Machine-learning estimates, not calculations

{"compound": "LuIr₂(110) (Fd3̄m)/copper indium diselenide (101) (I4̄2d) interface", "method": "estimated r2SCAN+rVV10", "remark": "this method failed a lab check: work of separation", "work of separation W_sep [J/m^2]": 2.12}
{"compound": "ytterbium disilicide (112̄0) (P6/mmm)/cadmium sulfide (101̄0) (P6₃mc) interface", "method": "estimated r2SCAN+rVV10", "remark": "this method failed a lab check: work of separation", "work of separation W_sep [J/m^2]": 1}
{"compound": "P63/mmc NbSe2(0001) on Fd-3m LaNi2(110)", "method": "estimated r2SCAN+rVV10", "work of separation W_sep [J/m^2]": 2.08}
{"compound": "Fm-3m Pd(100) on I4/mcm Ni2B(101)", "method": "estimated r2SCAN+rVV10", "work of separation W_sep [J/m^2]": 4.01}
{"compound": "nickel disilicide (110) (Fm3̄m)/tantalum oxynitride (100) (P2₁/c) interface", "method": "estimated r2SCAN+rVV10", "remark": "this method failed a lab check: work of separation", "work of separation W_sep [J/m^2]": 0.85}
{"compound": "YRh₂(100) (Fd3̄m)/aluminum(110) (Fm3̄m) interface", "method": "estimated r2SCAN+rVV10", "work of separation W_sep [J/m^2]": 3.95}
{"compound": "lithium(110) (Im3̄m)/lanthanum niobate (010) (C2/c) interface", "method": "estimated r2SCAN+rVV10", "remark": "this method failed a lab check: work of separation", "work of separation W_sep [J/m^2]": 1.06}
{"compound": "cobalt digermanide (110) (Cmce)/thorium monotelluride (111) (Pm3̄m) interface", "method": "estimated r2SCAN+rVV10", "work of separation W_sep [J/m^2]": 2.95}
{"compound": "Fm-3m TiC(100) on Fm-3m Pt(111)", "method": "estimated r2SCAN+rVV10", "work of separation W_sep [J/m^2]": 3.64}
{"compound": "P-3m1 Ti2O(0001) on R-3m KLuS2(0001)", "method": "estimated r2SCAN+rVV10", "remark": "this method failed a lab check: work of separation", "work of separation W_sep [J/m^2]": 0.52}
{"compound": "Pm-3m Cu3Au(111) on P-3m1 MgI2(0001)", "method": "estimated r2SCAN+rVV10", "remark": "this method failed a lab check: work of separation", "work of separation W_sep [J/m^2]": 0.37}
{"compound": "zinc tungstate (110) (P2/c)/palladium tetrafluoride (110) (Fdd2) interface", "method": "estimated r2SCAN+rVV10", "work of separation W_sep [J/m^2]": 1.21}
{"compound": "titanium(0001) (P6₃/mmc)/Pt₂B(0001) (P6₃/mmc) interface", "method": "estimated r2SCAN+rVV10", "work of separation W_sep [J/m^2]": 5.87}
{"compound": "Ca(001) on NiSi(111) (MnP structure)", "method": "estimated r2SCAN+rVV10", "remark": "this method has passed no lab check, and failed one on pairs that react", "work of separation W_sep [J/m^2]": 2.35}
{"compound": "barium chloride (100) (Pnma)/sodium fluoride (100) (Fm3̄m) interface", "method": "estimated r2SCAN+rVV10", "work of separation W_sep [J/m^2]": 0.2}
{"compound": "iron platinum (001) (P4/mmm)/silver(100) (Fm3̄m) interface", "method": "estimated r2SCAN+rVV10", "work of separation W_sep [J/m^2]": 2.73}
{"compound": "PaAs(100) (Fm3̄m)/niobium diboride (0001) (P6/mmm) interface", "method": "estimated r2SCAN+rVV10", "work of separation W_sep [J/m^2]": 3.4}
{"compound": "germanium telluride (100) (Fm3̄m)/CuRhO₂(011̄2) (R3̄m) interface", "method": "estimated r2SCAN+rVV10", "work of separation W_sep [J/m^2]": 1.56}
{"compound": "lanthanum scandate (100) (Pnma)/cobalt(II,III) oxide (110) (Fd3̄m) interface", "method": "estimated r2SCAN+rVV10", "work of separation W_sep [J/m^2]": 2.63}
{"compound": "tin(110) (I4₁/amd)/niobium(110) (Im3̄m) interface", "method": "estimated r2SCAN+rVV10", "work of separation W_sep [J/m^2]": 2.8}
{"compound": "gallium(001) (Cmce)/magnesium orthogermanate (111) (Fd3̄m) interface", "method": "estimated r2SCAN+rVV10", "remark": "this method failed a lab check: work of separation", "work of separation W_sep [J/m^2]": 1.57}
{"compound": "sodium oxide (111) (Fm3̄m)/gold(III) oxide (010) (Fdd2) interface", "method": "estimated r2SCAN+rVV10", "work of separation W_sep [J/m^2]": 1.75}
{"compound": "tantalum monoboride (001) (Cmcm)/tantalum carbide (100) (Fm3̄m) interface", "method": "estimated r2SCAN+rVV10", "work of separation W_sep [J/m^2]": 3.67}
{"compound": "I4/mmm NbGa3(101) on I4mm BaSrTi2O6(110) [perovskite (100)]", "method": "estimated r2SCAN+rVV10", "remark": "this method failed a lab check: work of separation", "work of separation W_sep [J/m^2]": 1.38}
{"compound": "R-3m RbLaO2(10-14) on P42/nmc ZrO2(100)", "method": "estimated r2SCAN+rVV10", "work of separation W_sep [J/m^2]": 1.56}
{"compound": "titanium disilicide (001) (Cmcm)/tungsten(100) (Im3̄m) interface", "method": "estimated r2SCAN+rVV10", "work of separation W_sep [J/m^2]": 4.74}
{"compound": "Na₃OCl(100) (Pm3̄m)/SnF₃(100) (Fm3̄m) interface", "method": "estimated r2SCAN+rVV10", "work of separation W_sep [J/m^2]": 1.06}
{"compound": "zinc ferrite (111) (Fd3̄m)/ruthenium diphosphide (001) (Pnnm) interface", "method": "estimated r2SCAN+rVV10", "work of separation W_sep [J/m^2]": 1.56}
{"compound": "Cmcm NbB(001) on P6/mmm LaGa2(0001)", "method": "estimated r2SCAN+rVV10", "work of separation W_sep [J/m^2]": 3.02}
{"compound": "YMg(110) (Pm3̄m)/tantalum carbide (100) (Fm3̄m) interface", "method": "estimated r2SCAN+rVV10", "work of separation W_sep [J/m^2]": 2.62}
{"compound": "scandium diboride (112̄0) (P6/mmm)/tantalum monoboride (111) (Cmcm) interface", "method": "estimated r2SCAN+rVV10", "work of separation W_sep [J/m^2]": 4.14}
{"compound": "Pnnm OsP2(010) on P-3m1 SnS2(0001)", "method": "estimated r2SCAN+rVV10", "work of separation W_sep [J/m^2]": 0.12}